Estimates only: a machine-learned model predicted what each named method would give, and no value below is a calculation or measurement. Some random noise has been added.

The binding energy (positive if they attract) (between neutral defects) for Ba on Si's site next to interstitial Co in zinc-blende SiGe (F-43m, an ordered alloy), according to estimated hybrid DFT (HSE06), is 1.82 eV.
Next is Ta(110) deposited over sulfur at a coverage of 0.80 ML on NaCl(001) (remark: not checked against measurements), where estimated DFT (r2SCAN) puts the relaxed separation work at 0.2 J/m^2.
Q: What is the estimated DFT (r2SCAN) work of separation (relaxed separated slabs minus the joined interface, per unit area, with the impurity on its preferred side) for the In(101)-on-LiF(001) interface carrying an amount of sulfur equivalent to 1.17 ML (remark: not checked against measurements)? A: 0.1 J/m^2.
The relaxed separation energy per unit area for Mo(110) on TaN-terminated Ta2N(11-21) with 4.9e14 atoms/cm² of nitrogen between them (remark: this method has passed no lab check, and failed one on pairs that react), according to estimated r²SCAN+rVV10, is 4.4 J/m^2.
For the trap binding energy (last interstitial only, all species neutral, positive if trapped) of the defect in germanium made by adding the Cr_i defect to a vacancy decorated with four Bi on adjacent substitutional sites, estimated hybrid DFT (HSE06) yields about 0.7 eV.
Applied to a defect pair of an interstitial lithium atom and iron substituting for germanium (Li_{i}–Fe_{Ge}) in zinc-blende SiGe (ordered alloy phase), estimated hybrid DFT (HSE06) gives the binding energy for neutral defects (positive = bound) as about 1.55 eV.
Evaluating the binding energy (neutral pair from neutral constituents, positive if bound) for interstitial Zr paired with interstitial Pt in diamond cubic Si (Fd-3m) with estimated hybrid DFT (HSE06) gives 1.28 eV.
For a vacancy whose nearest neighbours include two Sb and one B in diamond-cubic Ge, estimated hybrid DFT (HSE06) gives the total binding energy (neutral cluster relative to all its separate neutral parts, positive if bound) as 3.5 eV.
For the E_bind (neutral defects, energy cost of separating the pair) of a Ti–vacancy defect pair (Tiᵢ–V_{O}) in cubic Sc₂O₃ (Ia-3), estimated hybrid DFT (HSE06) yields 0.9 eV.
The estimated hybrid DFT (HSE06) number for the binding energy (positive if they attract) (between neutral defects) of interstitial Nb next to interstitial Pd in zinc-blende ZnS (F-43m) is 1.6 eV.
With the estimated hybrid DFT (HSE06) functional, the binding energy (positive if they attract) (between neutral defects) for a defect pair of the As vacancy and an interstitial Al atom in zinc blende GaAs works out to 3.5 eV.
Turning to a defect pair of B incorporated on the Ge sublattice and Ag at an interstitial site in zinc blende SiGe (F-43m, ordered alloy structure), the estimated hybrid DFT (HSE06) association energy for neutral pair from neutral constituents (positive = bound) amounts to about 0.84 eV.
Estimated DFT (r2SCAN) segregation energy (negative when the best interface site is more stable than a site inside the semiconductor) for the F_i defect at the buried interface of PdSi-covered SiGe(110) (remark: an idealized interface): about -1.4 eV.
Within the estimated DFT (r2SCAN) approximation, the energy of segregation (dopant at the optimal interface site minus dopant in the semiconductor) for the niobium interstitial in the interfacial region of Hf0.7Ga0.3O1.85/SiGe3(001) (remark: an idealized interface; a learned potential made the glass) takes the value -1.17 eV.
In this work, the interfacial work of separation for a layer of In(101) on a substrate of tetragonal zirconia-structured ZrO2(001) with 2.9e14 carbon atoms per square centimetre sandwiched between them (remark: this method failed a lab check: a work of adhesion's change between two substrates) at the estimated r²SCAN+rVV10 level is 0.3 J/m^2.
The entry for an interstitial vanadium atom next to an In-for-Ti substitution in tetragonal strontium titanium oxide (I4/mcm, No. 140) records the estimated hybrid DFT (HSE06) binding energy E_b (positive if bound) for neutral pair from neutral constituents as 3.50 eV.
